Values estimated by a neural network for materials that may not exist (not first-principles results):

Ca<sub>2</sub>InLaTe<sub>4</sub> (space group P2/m), at a temperature of 300 K
functional: ML-r²SCAN+rVV10
median lifetime (heat carriers): 13.1 ps

Hg<sub>2</sub>LiPS<sub>4</sub> (space group Pmn2<sub>1</sub>), at a temperature of 300 K
functional: ML-r2SCAN meta-GGA
median lifetime (heat carriers): 11.9 ps

inverse spinel copper(II) gallate (space group P4<sub>1</sub>22), at a temperature of 300 K
functional: ML-r2SCAN meta-GGA
median lifetime (heat carriers): 36.5 ps

S<sub>6</sub>Sb<sub>3</sub>Y (space group P2<sub>1</sub>/m), at a temperature of 300 K
functional: ML-r²SCAN+rVV10
median lifetime (heat carriers): 10.0 ps

LiS<sub>2</sub>Sm (space group R-3m), at a temperature of 300 K
functional: ML-r2SCAN meta-GGA
median lifetime (heat carriers): 4.4 ps

Al<sub>6</sub>Cd<sub>4</sub>O<sub>12</sub>Se (space group I-43m), at a temperature of 300 K
functional: ML-r2SCAN meta-GGA
median lifetime (heat carriers): 46 ps

O<sub>11</sub>Ra<sub>4</sub>Zr<sub>4</sub> (space group P1), at a temperature of 300 K
functional: ML-r2SCAN meta-GGA
median lifetime (heat carriers): 11.0 ps

Bi3FeMnS7 (space group P63), at 300 K
functional: ML-r2SCAN meta-GGA
median lifetime (heat carriers): 9.4 ps

MgGaBiS3O (space group P1), at 300 K
functional: ML-r²SCAN+rVV10
median lifetime (heat carriers): 16.2 ps

Ga<sub>4</sub>SSi<sub>2</sub>Te (space group P2<sub>1</sub>/m), at a temperature of 300 K
functional: ML-r2SCAN meta-GGA
median lifetime (heat carriers): 46 ps

AsOTbZn (space group P4/nmm), at a temperature of 300 K
functional: ML-r2SCAN meta-GGA
median lifetime (heat carriers): 8.5 ps

IrMnO<sub>5</sub>Sn (space group C2/c), at a temperature of 300 K
functional: ML-r²SCAN+U
median lifetime (heat carriers): 16.8 ps